Rough figures, taken from calculations and perturbed at random

formula & system & theory & migration energy along at least the [1 2 0] direction [eV] \\
\hline
4H-SiC & diffusion of Si-site Sb via Si vacancies, charge state -2, unpaired electrons: 1 & approximate DFT (r2SCAN) & 2.9 \\